Estimates, from a fitted model

For each compound: ML-estimated band-gap energy [electron-volts]; ML-estimated Debye temperature [K]; ML-estimated formation enthalpy [eV/atom]; ML-estimated volume per atom [Å³]
Sr₃Dy₂(AsS₄)₄: 2.3, 247, -1.12, 24.2
Ba3RhSe4Cl [Pnma]: 1.4, 191, -1.78, 28.8
Sr2Ag2ZrS5 [C2/m]: 1.7, 254, -1.55, 22.4
K5GeSb3: 0.9, 171, -0.49, 36.5
zinc metagermanate: 4.7, 491, -1.94, 10.09
Ba3Tm2(PS4)4: 3.3, 242, -1.37, 24.6
Zr₂SiSe₆: 1.2, 210, -1.17, 25.0
Cs₉HoTe₆: 2.6, 103, -1.30, 50.0
VBr₃O: 1.7, 139, -1.22, 26.8
RbGeBi₃O₇: 3.1, 244, -1.53, 16.64
CsTi0.36W1.64O6: 3.3, 295, -2.41, 15.41
Rb5Se5F: 1.8, 157, -1.34, 34.5
Sr₅In₄Te₄S₇ [Imm2]: 2.1, 196, -1.46, 29.2
AgGdTe₂: 1.1, 178, -1.04, 29.2
Ir3H15Bi9O: 0.9, 151, -0.05, 16.19
NaSrB₅O₉ [P2₁/c]: 4.9, 457, -2.78, 11.20